| Compound | Symmetry | Case | Method | Remark | Result |
|---|---|---|---|---|---|
| SrAu2GeS4 | I222 | - | ML-r²SCAN+rVV10 | - | hole effective mass mp* 0.49 m_e |
| PbPr2Si2S8 | Cc | absolute temperature 300 K | ML-r²SCAN+rVV10 | - | lattice contribution to thermal conductivity in the isotopically pure limit 0.66 W/mK |
| amorphous titanium oxynitride (N/(N+O) = 0.32) | - | - | ML-r²SCAN with HSE06's shift | a learned potential made the glass; this method failed a lab check | estimated Tauc-plot optical bandgap 3.06 eV |
| Ba9AgBi3As | Imm2 | - | ML-DFT (r2SCAN) | - | intraband plasma frequency 1.00 eV |